Estimated by a model fitted to DFT

formula; method; remark; W_sep [J/m²]
Pt3Sn(111) on ScB2(10−11); ML-estimated r2SCAN+rVV10; this method has passed no lab check, and failed one on pairs that react; 3.2
CuBr(110)/cubic ZnS(110) stack; ML-estimated r2SCAN+rVV10; -; 0.8
Nb(111)/LaNbO4(22-1) stack; ML-estimated r2SCAN+rVV10; this method failed a lab check: work of separation; 2
CuAu(101) on β-silicon nitride-type Si3N4(10−10); ML-estimated r2SCAN+rVV10; this method failed its lab check; 1.5
F-43m ZnS(100) on Pnma SrSnO3(010); ML-estimated r2SCAN+rVV10; -; 1.1
Pm-3m MgAu(100) on R-3m RbLuO2(10-14); ML-estimated r2SCAN+rVV10; this method failed a lab check: work of separation; 0.8
Si(111)/HgF2(111) stack; ML-estimated r2SCAN+rVV10; -; 2.9
AlGaAs2(100) [zincblende (110)]/LiBr(110) stack; ML-estimated r2SCAN+rVV10; -; 0.8
PtSn(10-11)/Au(110) stack; ML-estimated r2SCAN+rVV10; -; 2.3
Rh(111) on GaN(11−20); ML-estimated r2SCAN+rVV10; this method failed its lab check; 2.4
CoGa(110)/SnO2(100) stack; ML-estimated r2SCAN+rVV10; this method failed a lab check: work of separation; 1.3
K2Te(111)/BaCu2Se2(001) stack; ML-estimated r2SCAN+rVV10; -; 0.6